| formula | symmetry | system | method | adsorption energy E_ads of O at the HSE06 level [eV] |
|---|---|---|---|---|
| hexagonal GeRh2S5 | No. 187 | (30-31) face | an ML model of the study of adsorption in HSE06 (starting from r²SCAN's structures) | 1.42 |